{"compound": "monoclinic MoNb3Ta6", "space_group": "No. 11", "method": "ML-HSE", "predicted band gap Eg [eV]": 0.00}
{"compound": "monoclinic CsOH·3H2O", "space_group": "No. 14", "system": "Sc_Cs, in the growth that favours it most", "method": "ML-r2SCAN+rVV10 with HSE06 band edges", "remark": "further charges may be stable", "defect formation energy with EF halfway between the VBM and CBM [eV]": 2.89}
{"compound": "LaLuSe3", "space_group": "Cmcm", "system": "(110) surface, from the bulk band edges", "method": "ML-HSE", "ionisation energy [eV]": 5.90}
{"compound": "Hf2CoPd", "space_group": "P4/mmm", "method": "ML-r²SCAN", "rigidity modulus [GPa]": 53}
{"compound": "trigonal Ag2Al13", "space_group": "No. 164", "system": "(10-11) facet", "method": "ML-r²SCAN", "electron work function [eV]": 4.15}
{"compound": "monoclinic O4PbRbSc", "space_group": "No. 6", "method": "ML-r²SCAN", "incompressibility [GPa]": 76}
{"compound": "ErBi2O4H", "space_group": "P4/mmm", "method": "ML-GW (G0W0 from r2SCAN)", "remark": "4f levels left out", "predicted band gap Eg [eV]": 2.27}
{"compound": "monoclinic C10H11BrO3", "space_group": "No. 9", "system": "Cl_O", "method": "ML-r2SCAN with HSE06 band edges", "remark": "further charges may be stable", "charge-state transition level (0/1+) referenced to the VBM [eV]": 1.87}